All values below are estimates from a machine-learned model of what the named method would give, not calculations or measurements. Some random noise has been added.

Modelling RuAl(110) bonded to LaScO$_3$(001) with H impurities at 7.5e14 cm⁻² in between (remark: not checked against measurements) with ML-predicted r2SCAN, one finds that the relaxed work of separation (impurity left on the energetically preferred surface) is 0.94 J/m2.
This section concerns Au(001)/baddeleyite-structured HfO$_2$(111) with S at a dose of 4.1e14 cm^-2 between film and substrate (remark: not checked against measurements), whose film-substrate work of separation (including relaxation, with the impurity remaining on the surface where it is more stable) in ML-predicted r2SCAN is 0.1 J/m2.
Property: interfacial segregation energy; system: an interface between Sb (arsenic type) and SiGe(110) containing an interstitial N atom (remark: an idealized interface); ML-predicted r2SCAN value: -0.5 eV.
ML-predicted r²SCAN+rVV10 puts the work of separation for Pd(001) on NbN(001) with Cl at an areal density of 7.2 nm^-2 trapped beneath the film (remark: this method has passed no lab check, and failed one on pairs that react) at about 1.1 J/m2.
The relaxed film-substrate work of separation obtained with ML-predicted r2SCAN for KBr(001) coated with Tl(0001), with Mg at a dose of 8.6e14 cm^-2 at the boundary (remark: not checked against measurements) is about 0.0 J/m2.
Next is an interstitial Au atom placed at the Hf$_5$Ge$_3$ (Mn5Si3 type)-on-Si(001) interface (remark: an idealized interface), where ML-predicted r2SCAN puts the interfacial dopant segregation energy at -3.2 eV.
The table lists the ML-predicted r2SCAN dopant segregation energy (best interface site relative to the semiconductor interior, negative if the interface is preferred) for substitutional In at the Si(111) face beneath a layer of HfH$_2$ (remark: an idealized interface) as about -1.3 eV.
The ML-predicted r2SCAN prediction for the segregation energy (energy change on moving the dopant from inside the semiconductor to its most stable interface site) of an interface between a-HfSiO$_4$ and Si(001) containing one Na atom in an interstitial position (remark: an idealized interface; a learned potential made the glass) is -3.6 eV.
Turning to Ga occupying one Si site at an interface site in the AuAl$_2$ (fluorite type)/Si(001) stack (remark: an idealized interface), the ML-predicted r2SCAN segregation energy (best interface site versus semiconductor bulk, negative values favour pile-up) amounts to about -1.0 eV.
Going by ML-predicted r2SCAN, the relaxed separation work (lower of the values for leaving the impurity on the film or on the substrate) for Ir(001) on β-gallia-structured Al$_2$O$_3$(100) with 1.1e15 atoms/cm² of O where the two meet (remark: not checked against measurements) should be 0.01 J/m2.
With the ML-predicted r2SCAN functional, the segregation energy per atom (most stable interface position minus a position inside the semiconductor) for Si at a site normally held by Ge located at the Ge(001)/Hf$_5$Si$_3$ boundary (remark: an idealized interface) works out to -0.37 eV.
In this work, the work of separation after relaxation for NiAl(110) bonded to CoSi$_2$(111) with 0.81 ML of F in between (remark: this method has passed no lab check, and failed one on pairs that react) at the ML-predicted r²SCAN+rVV10 level is about 0.9 J/m2.
The ML-predicted r²SCAN+rVV10 data give the relaxed separation energy per unit area for Na(110) deposited over 1.00 ML of Cl on N-terminated ε-TaN-structured TaN(11-21) (remark: this method has passed no lab check, and failed one on pairs that react) as 1.4 J/m2.
